Estimates, from a fitted model

# ML-estimated thermal conductivity [W/(m K)]; ML-estimated bulk modulus [GPa]; ML-estimated melting temperature T_m [K]; ML-estimated Young's modulus [GPa]
LaSbPd, 1.8, 77, 1637, 90
RuSnSc, 9, 130, 1732, 170
NbMn2Bi2, 5.6, 50, 1106, 68
YGd₃O₆, 4.9, 140, 2541, 160
Sn₂V₂Y₂Sr₃O₁₅, 1.5, 100, 1656, 130
BiMgCl, 7.3, 30, 825, 37
orthorhombic MgSrSiS₄ (Pnma), 1.5, 46, 1421, 60
Gd₂.₉₅Pb₀.₀₅Fe₅O₁₂, 4.3, 160, 1863, 180
KYCr₂O₈, 3.6, 59, 1263, 61
Ba₀.₉₉₉Ce₀.₀₀₁F₂.₀₀₁, 6.7, 57, 1640, 65
Cd0.33Mg0.67, 77, 41, 787, 54
YGeSi, 20, 90, 1511, 120
MgPCo, 5.5, 120, 1467, 180
Tl9Cd8Ge2P3Se21, 0.39, 27, 865, 31
LaZn₃PS₇, 1.0, 51, 1334, 63
BeGa₁.₉₃Cr₀.₀₇O₄, 10, 210, 1950, 260
NiIn₂Te₄, 1.4, 29, 944, 40
Li₂TbLuF₈, 3.6, 90, 1178, 90
Cu₄SrSi, 29, 80, 1229, 100
BiAgSBr₂, 0.38, 35, 762, 32
BaZrSe3, 0.79, 61, 1707, 67
Cd₀.₉₉Mg₀.₀₁Te, 3.8, 41, 1290, 37
orthorhombic Ir₂Ca₃O₇ (Ccce), 4.6, 160, 1792, 150
SbOsO, 10, 190, 1719, 260
Cs3In(PO4)2, 1.3, 42, 1419, 56
Cr₃Tl₃Sc₄Se₁₂, 1.0, 51, 1399, 68
AlRhLu, 19, 120, 1705, 110
In₀.₆Yb₁.₄Si₂O₇, 3.8, 150, 2030, 180
Al₀.₆₇Ga₁.₃₃O₃, 9, 200, 1979, 270
MoS₀.₆₇O₁.₃₃, 21, 130, 1631, 180
Pt₃In₄Ba₂Te₁₄Se₁₈, 0.59, 32, 897, 41
YKGe₃S₈, 1.0, 28, 1069, 41